Estimates, from a fitted model

For each compound: ML-estimated energy of formation [eV/atom]; ML-estimated θ_D [kelvin]
Na3BiB2O6 = -2.14 353
I-43m In16Se7 = -0.31 171
TbHg2 = -0.53 185
NdIO = -2.98 203
Ta2Br5 = -1.01 151
Fm-3m In0.6953Ga0.2318Te = -0.38 160
ZrZn2GeSe5 = -0.90 227
GdS2 = -1.96 306
Ba2O = -1.90 124
Gd0.43Ho0.57GaO3 = -3.08 456
V4O10.36F1.64 = -2.31 433
NbAl1.67Cu0.33 = -0.44 487
Fe7Te3 = -0.07 218
MgH4O2Br2 = -1.36 259
Ni3Te4 = -0.25 236
InP0.92As0.08 = -0.35 298
C2/c Lu2O2(SO4) = -3.01 379
Fm-3m MnFe = -0.03 455
CaBr5Cl3 = -0.99 124
Ca3Ti3SiNi3O14 = -2.82 557
Rb2KLaCl6 = -2.43 169
CaBaV2O7 = -2.92 355
Na6Sb2PbSe2S6 = -0.88 208
AlP3 = -0.39 467